According to ML-r2SCAN meta-GGA, monoclinic Y6Ga2S3 (C2/m, monoclinic) has a total solar absorptance of an opaque surface of 53 %.
At the ML-r2SCAN meta-GGA level, hexagonal Hf4SbAs2P (P-6m2, hexagonal) shows a total solar absorptance of an opaque surface of 47 %.
At the ML-r2SCAN meta-GGA level, monoclinic CoNi5Pt2 (C2/m, monoclinic) shows a total solar absorptance of an opaque surface of 27 %.
At the ML-r2SCAN meta-GGA level, orthorhombic Sc6Rh2Al (Immm, orthorhombic) shows a total solar absorptance of an opaque surface of 43 %.
At the ML-r2SCAN meta-GGA level, tetragonal Nb2ZrCu4Si4 (I41/acd, tetragonal) shows a total solar absorptance of an opaque surface of 47 %.
At the ML-r2SCAN meta-GGA level, cubic Zn6Cr15N7 (P4132, cubic) shows a total solar absorptance of an opaque surface of 47 %.
At the ML-r2SCAN meta-GGA level, Mg3TiNb5Ga12Pd9 (P-6) shows a total solar absorptance of an opaque surface of 43 %.
At the ML-r²SCAN+rVV10 level, monoclinic Ca5YS6 (C2/m, monoclinic) shows a total solar absorptance of an opaque surface of 73 %.
At the ML-r2SCAN meta-GGA level, orthorhombic Tm4ScCo30P18 (Amm2, orthorhombic) shows a total solar absorptance of an opaque surface of 46 %.
According to ML-r²SCAN+rVV10, ZnMn2As2 (R-3m) has a total solar absorptance of an opaque surface of 54 %.
At the ML-r2SCAN meta-GGA level, tetragonal La5Sn2Sb (I4/mcm, tetragonal) shows a total solar absorptance of an opaque surface of 51 %.
At the ML-r2SCAN meta-GGA level, tetragonal LaMg2AlSi (I4mm, tetragonal) shows a total solar absorptance of an opaque surface of 44 %.
At the ML-r2SCAN meta-GGA level, hexagonal Y2NbB6 (P6/mmm, hexagonal) shows a total solar absorptance of an opaque surface of 52 %.
According to ML-r2SCAN meta-GGA, TaTi2Ag2W2 (I4/mmm) has a total solar absorptance of an opaque surface of 40 %.
At the ML-r2SCAN meta-GGA level, tetragonal Ca2Pt4GaGe3 (P-4m2, tetragonal) shows a total solar absorptance of an opaque surface of 34 %.
At the ML-r2SCAN meta-GGA level, Sr2La2Al5Ni6 (P4/mmm) shows a total solar absorptance of an opaque surface of 41 %.
At the ML-r2SCAN meta-GGA level, orthorhombic Ba16Ca3Ge6Rh3Au3 (Amm2, orthorhombic) shows a total solar absorptance of an opaque surface of 55 %.
At the ML-r2SCAN meta-GGA level, orthorhombic Sc6PdAg5 (Cmmm, orthorhombic) shows a total solar absorptance of an opaque surface of 40 %.
At the ML-r2SCAN meta-GGA level, Na2Ce3BiO3 (I4/mmm) shows a total solar absorptance of an opaque surface of 68 %.
According to ML-r2SCAN meta-GGA, YMg2Ti3Cd2O12 (Im-3m) has a total solar absorptance of an opaque surface of 84 %.
At the ML-r2SCAN meta-GGA level, rhombohedral Sc6SnS5 (R-3c, rhombohedral) shows a total solar absorptance of an opaque surface of 48 %.
At the ML-r2SCAN meta-GGA level, orthorhombic copper nickel tin sulfide (Fmm2, orthorhombic) shows a total solar absorptance of an opaque surface of 67 %.
According to ML-r²SCAN+rVV10, Zn5SbTe5 (C2/m) has a total solar absorptance of an opaque surface of 61 %.
At the ML-r2SCAN meta-GGA level, trigonal Sr3Zn2Ge9Pt6 (P-3m1, trigonal) shows a total solar absorptance of an opaque surface of 43 %.
According to ML-r2SCAN meta-GGA, YSc2Rh4Zn (R-3m) has a total solar absorptance of an opaque surface of 42 %.
According to ML-r2SCAN meta-GGA, Sr3In4Ga2 (C2/m) has a total solar absorptance of an opaque surface of 44 %.
At the ML-r2SCAN meta-GGA level, orthorhombic Hf4AuGe2 (Cmcm, orthorhombic) shows a total solar absorptance of an opaque surface of 48 %.
At the ML-r2SCAN meta-GGA level, rhombohedral Mg14ZnBi (R3m, rhombohedral) shows a total solar absorptance of an opaque surface of 14 %.
According to ML-r2SCAN meta-GGA, tetragonal Co2TaIn (P4/mmm, tetragonal) has a total solar absorptance of an opaque surface of 48 %.
At the ML-r2SCAN meta-GGA level, CePt3In2 (Pnma) shows a total solar absorptance of an opaque surface of 42 %.
At the ML-r2SCAN meta-GGA level, tetragonal HfAl2Ru3 (P4/mmm, tetragonal) shows a total solar absorptance of an opaque surface of 45 %.
According to ML-r2SCAN meta-GGA, monoclinic Hf3MgTi4Zn12Ga4 (C2/m, monoclinic) has a total solar absorptance of an opaque surface of 45 %.